compound, space group, theory, optical anisotropy Δn
CaCe2SiSe4, I222, ML-HSE, 0.07